{"formula": "rhombohedral ZrVO₃", "sg": "No. 161", "xc": "ML-r2SCAN+U and HSE06", "static k value": 17.1}
{"formula": "In2Co(SO4)2(TeO3)2", "sg": "P-1", "xc": "ML-r2SCAN+U and HSE06", "static k value": 8.3}
{"formula": "CoThCl6", "sg": "P2/c", "xc": "ML-r2SCAN and r2SCAN+rVV10", "static k value": 7.4}
{"formula": "triclinic Sr₅Ca₃Mg₂O₁₀", "sg": "No. 1", "xc": "ML-r²SCAN", "static k value": 20.0}
{"formula": "triclinic Ag₄SeS", "sg": "No. 1", "xc": "ML-r²SCAN", "static k value": 15.2}
{"formula": "orthorhombic RaMgF₄", "sg": "No. 36", "xc": "ML-PBE0", "static k value": 10.4}
{"formula": "Ba3CdTi8F40", "sg": "Cm", "xc": "ML-PBE0", "static k value": 11.0}
{"formula": "triclinic Si₃B₃O₉N", "sg": "No. 2", "xc": "ML-r²SCAN", "static k value": 4.05}
{"formula": "hexagonal cadmium metaarsenate", "sg": "No. 193", "xc": "ML-r²SCAN", "static k value": 10.3}
{"formula": "BaPbAl4O8", "sg": "Pmn21", "xc": "ML-r2SCAN+U, with HSE06's ε∞", "static k value": 12.8}
{"formula": "monoclinic SrZnTaN₃", "sg": "No. 9", "xc": "ML-HSE06", "static k value": 12.3}
{"formula": "monoclinic BiAlMo₂O₈", "sg": "No. 15", "xc": "ML-r²SCAN", "static k value": 31.2}
{"formula": "monoclinic ZnFe₂F₈", "sg": "No. 14", "xc": "ML-r²SCAN", "static k value": 8.0}
{"formula": "triclinic Ba₃Ti₃O₈", "sg": "No. 2", "xc": "ML-r2SCAN+U and HSE06", "static k value": 29.7}
{"formula": "rhombohedral samarium oxycarbonate", "sg": "No. 146", "xc": "ML-HSE06", "static k value": 12.2}
{"formula": "HfSeS", "sg": "P3m1", "xc": "ML-r2SCAN and r2SCAN+rVV10", "static k value": 28.0}
{"formula": "rhombohedral calcium nitride hydride", "sg": "No. 166", "xc": "ML-r²SCAN", "static k value": 15.3}
{"formula": "orthorhombic K₃Rb₃V₂O₈", "sg": "No. 63", "xc": "ML-r2SCAN and HSE06", "static k value": 8.5}
{"formula": "monoclinic KLiPbSe₂", "sg": "No. 12", "xc": "ML-r2SCAN and r2SCAN+rVV10", "static k value": 12.4}
{"formula": "tetragonal CaVO₂", "sg": "No. 141", "xc": "ML-r2SCAN+U and HSE06", "static k value": 10.7}
{"formula": "SrZrGeO5", "sg": "C2/c", "xc": "ML-r²SCAN", "static k value": 20.7}
{"formula": "BZrNbO6", "sg": "P2/m", "xc": "ML-PBE0", "static k value": 23.9}
{"formula": "ZnF2", "sg": "I-43m", "xc": "ML-PBE0", "static k value": 5.03}
{"formula": "Na3V2F18", "sg": "P21/c", "xc": "ML-r2SCAN+rVV10 and HSE06", "static k value": 6.05}